{"formula": "Fe2Ca2Te3SeO13", "sg": "#19", "xc": "ML-r2SCAN meta-GGA", "εs": 14.6}
{"formula": "SnAu5Mg6", "sg": "#71", "xc": "ML-r2SCAN meta-GGA", "incompressibility [GPa]": 79}
{"formula": "AlGe4N3", "sg": "#194", "case": "nitrogen hopping between interstitial positions, path: the easiest", "xc": "ML-r2SCAN on a learned potential's paths", "migration energy barrier [eV]": 1.35}
{"formula": "In2Al3N5", "sg": "#97", "xc": "ML-r2SCAN meta-GGA", "mh* [mₑ]": 1.18}